In(101) deposited on CaTiO3(001) (orthorhombic perovskite structure) by ML-r2SCAN+rVV10 with HSE06 band edges → n-SBH 0.15 eV
tetragonal barium platinum silicide (BaPtSi3) [I4mm, #107] by ML-PBEsol + SOC → resistivity ρ at 300 K 25.1 μΩ-cm